# Machine-learning estimates

Ta2Zr2Pd (I4/mmm) by ML-r2SCAN => universal anisotropy index A^U 0.219
rhombohedral C5 Mo1 Zr4 (R-3m, rhombohedral) by ML-r2SCAN => universal anisotropy index A^U 0.036